Crystal & Symmetry & System & Theory & Average surface stress (fxx + fyy)/2 (positive in tension) [N/m] \\
\hline
triclinic H₅P₃O₁₀ & P1̄, No. 2 & (011̄) surface plane & ML-r²SCAN+rVV10 & 0.23 \\
orthorhombic Y₂SeS₂ & Immm, No. 71 & (101) surface plane & ML-DFT-r2SCAN & 0.54 \\
orthorhombic TiNa₂Cl₄ & Pbam, No. 55 & (401) surface plane & ML-r²SCAN+U & -0.02 \\
orthorhombic Al₂In₃Sn₃ & Cmcm, No. 63 & (150) surface plane & ML-DFT-r2SCAN & 0.79 \\